This document contains no calculations or measurements, only machine-learned estimates of what each named method would give. Some random noise has been added.

ML-estimated HSE06 | the 1NN complex of the Br-on-N substitution with the Sb_N substitutional defect in bulk hexagonal BN | pair binding energy (neutral charge states, negative if unbound) | 0.8 eV
Q: What is the ML-estimated r2SCAN+rVV10 relaxed film-substrate work of separation for the Pd(111)/rock salt-type CaO(110) interface with Ti at 7.7 atoms per nm² (remark: this method failed a lab check: a work of adhesion's change between two substrates)? A: about 2.5 J/m2.
In the ML-estimated HSE06 description of a single Au atom replacing Si as a nearest neighbour of Na occupying one Ge site in SiGe (F-43m), the neutral complex binding energy is 1.6 eV.
The ML-estimated HSE06 binding energy (separated minus paired, all defects neutral) for the first-neighbour pair formed by substitutional Ru on the Si site and the Zn_i defect in hafnon, HfSiO4 is about 5.9 eV.
Method: ML-estimated r2SCAN+rVV10; property: work of separation; structure: an interface holding B at 8.3 atoms per nm² between W(110) and rock salt-type TaN(001) (remark: this method has passed no lab check, and failed one on pairs that react); value: 3.7 J/m².
If you need the binding energy for an extra Co atom between lattice sites with a single B interstitial as its nearest neighbour in Si (Fd-3m) (remark: all defects neutral), ML-estimated HSE06 gives 2.5 eV.
Entry for interstitial Sc next to the Se-on-Ge substitution in SiGe (F-43m) (remark: all defects neutral): ML-estimated HSE06 binding energy = 1.18 eV.
Property: association energy (energy released on pairing, with all species neutral); system: a pair of adjacent defects in Si3N4 comprising vanadium at an interstitial site and an extra O atom between lattice sites; ML-estimated HSE06 value: about 5.8 eV.
The short answer is that the ML-estimated HSE06 defect-pair binding energy for bulk 2H-MoS2 with Mn at an interstitial site sitting right next to one N atom in an interstitial position (remark: all defects neutral) is about 3.0 eV.
Q: What is the ML-estimated HSE06 pair binding energy (neutral charge states, negative if unbound) for a single H atom replacing Ge paired with Re substituting for Si at nearest-neighbour distance in SiGe, ordered as zinc blende (the real alloy is random)? A: 2.6 eV.
For a single Cl interstitial immediately neighbouring Ru substituting for Ge in germanium, the ML-estimated HSE06 neutral-state binding energy is about 0.7 eV.
With ML-estimated r2SCAN, the energy of segregation (dopant at the optimal interface site minus dopant in the semiconductor) for Au at an interstitial site at the boundary between SiGe(110) and a film of Ir (fcc) (remark: an idealized interface) is -2.25 eV.
ML-estimated r2SCAN | Bi at a site normally held by Si placed at the Ni3Ge (Cu3Au type)-on-Si(110) interface (remark: an idealized interface) | bulk-to-interface transfer energy (dopant energy at the best interface site minus that in the semiconductor) | -1.1 eV
For the dopant segregation energy of the Cu_i defect at the boundary between SiGe3(001) and a film of amorphous Ta0.8Zr0.2O2.4 (remark: an idealized interface; a learned potential made the glass), ML-estimated r2SCAN yields about -0.5 eV.
Turning to a single Mo interstitial and a single Ru interstitial in adjacent positions in the zinc-blende InP lattice, the ML-estimated HSE06 binding energy (cost of moving the two defects far apart, all species neutral) amounts to about 1.84 eV.
Estimated best-site segregation energy for amorphous Lu0.8Ti0.2O1.6 on Si(001) with a single Ru interstitial at the interface (remark: an idealized interface; a learned potential made the glass) (ML-estimated r2SCAN): 0.0 eV.
Estimated relaxed film-substrate work of separation for a film of Sn(100) on α-MoB-type WB(110) with 5.4 atoms of C per square nanometre at the interface (remark: this method has passed no lab check, and failed one on pairs that react) (ML-estimated r2SCAN+rVV10): 1.47 J/m2.
